CaHfO3 (calcium hafnate) in No. 67, Ca and Hf on each other's sites, charge: 0
functional: ML-r2SCAN meta-GGA
formation energy of a pair of neighbouring anti-site defects: 1.78 eV

Ta2Ga in No. 136, Ga and Ta on each other's sites, charge: 0
functional: ML-r2SCAN meta-GGA
formation energy of a pair of neighbouring anti-site defects: 2.35 eV